Estimates for ideal, clean interfaces

{"formula": "Pm-3m YAg(100) on Fm-3m LaTe(100)", "xc": "ML-estimated r2SCAN+rVV10", "ideal work of separation [J/m²]": 1.27}
{"formula": "Fm-3m GdSb(100) on P63/mmc Ru(10-10)", "xc": "ML-estimated r2SCAN+rVV10", "ideal work of separation [J/m²]": 3.18}
{"formula": "Nb3S4(10-10) (P6_3/m)/GaSb(110) (F-43m)", "xc": "ML-estimated r2SCAN+rVV10", "remark": "this method failed a lab check: work of separation", "ideal work of separation [J/m²]": 0.98}
{"formula": "Pd2Si(10-10) (P-62m)/Rh(110) (Fm-3m)", "xc": "ML-estimated r2SCAN+rVV10", "ideal work of separation [J/m²]": 4.12}
{"formula": "Ti3AlN(110) (Pm-3m)/Ti2C(110) (Fd-3m)", "xc": "ML-estimated r2SCAN+rVV10", "ideal work of separation [J/m²]": 4.49}
{"formula": "NaMgF3(001) (Pnma)/La2Hf2O7(110) (Fd-3m)", "xc": "ML-estimated r2SCAN+rVV10", "ideal work of separation [J/m²]": 0.83}
{"formula": "Cu3Au(110) (Pm-3m)/SiO2(110) (I-42d)", "xc": "ML-estimated r2SCAN+rVV10", "remark": "this method failed a lab check: work of separation", "ideal work of separation [J/m²]": 1.46}
{"formula": "B-terminated VB2(0001)–Y(0001) interface", "xc": "ML-estimated r2SCAN+rVV10", "remark": "this method has passed no lab check, and failed one on pairs that react", "ideal work of separation [J/m²]": 4.74}
{"formula": "TiSi2(010) (Fddd)/LaRh(010) (Cmcm)", "xc": "ML-estimated r2SCAN+rVV10", "ideal work of separation [J/m²]": 2.38}
{"formula": "Pt(100) (Fm-3m)/Sb2Te(0001) (P-3m1)", "xc": "ML-estimated r2SCAN+rVV10", "ideal work of separation [J/m²]": 2.5}
{"formula": "Mo3B2(100) (P4/mbm)/CoAl(110) (Pm-3m)", "xc": "ML-estimated r2SCAN+rVV10", "ideal work of separation [J/m²]": 4.35}
{"formula": "ZnSnSb2(101) (I-42d)/HfO2(101) (P4_2/nmc)", "xc": "ML-estimated r2SCAN+rVV10", "ideal work of separation [J/m²]": 0.59}
{"formula": "TaB2(10-11) (P6/mmm)/La2Zr2O7(110) (Fd-3m)", "xc": "ML-estimated r2SCAN+rVV10", "remark": "this method failed a lab check: work of separation", "ideal work of separation [J/m²]": 0.78}
{"formula": "Mg(0001) (P6_3/mmc)/ThTe(110) (Pm-3m)", "xc": "ML-estimated r2SCAN+rVV10", "ideal work of separation [J/m²]": 1.15}
{"formula": "Hf2Ge(112) (I4/mcm)/ZnO(10-10) (P6_3mc)", "xc": "ML-estimated r2SCAN+rVV10", "remark": "this method failed a lab check: work of separation", "ideal work of separation [J/m²]": 2.88}
{"formula": "Ti5Si3(10-10) (P6_3/mcm)/K(100) (Im-3m)", "xc": "ML-estimated r2SCAN+rVV10", "ideal work of separation [J/m²]": 1.01}
{"formula": "HfSiO4(100) (I4_1/amd)/BP(110) (F-43m)", "xc": "ML-estimated r2SCAN+rVV10", "ideal work of separation [J/m²]": 0.61}
{"formula": "F-43m TiPtGe(100) on P63/mmc MgMoN2(10-12)", "xc": "ML-estimated r2SCAN+rVV10", "ideal work of separation [J/m²]": 2.57}
{"formula": "Pmc21 InGaN2(110) [wurtzite (10-10)] on P-3m1 SrMg2As2(10-11)", "xc": "ML-estimated r2SCAN+rVV10", "ideal work of separation [J/m²]": 1.29}
{"formula": "NdTe(100) (Fm-3m)/Ta4N5(100) (I4/m)", "xc": "ML-estimated r2SCAN+rVV10", "ideal work of separation [J/m²]": 1.85}
{"formula": "Pm-3m FeCo(110) on R-3m Bi2Te3(0001)", "xc": "ML-estimated r2SCAN+rVV10", "remark": "this method failed a lab check: work of separation", "ideal work of separation [J/m²]": 1.28}
{"formula": "OsAl2(001) (I4/mmm)/RuTe2(110) (Pa-3)", "xc": "ML-estimated r2SCAN+rVV10", "ideal work of separation [J/m²]": 2.01}
{"formula": "WC(10-11) (P-6m2)/YSi2(103) (I4_1/amd)", "xc": "ML-estimated r2SCAN+rVV10", "ideal work of separation [J/m²]": 3.33}
{"formula": "P63/mmc Os(10-10) on C2/m Ni3Sn4(001)", "xc": "ML-estimated r2SCAN+rVV10", "ideal work of separation [J/m²]": 3.92}